AsP₂O₆F₃ (Cmce, No. 64) | ML-HSE06 | birefringence: 0.08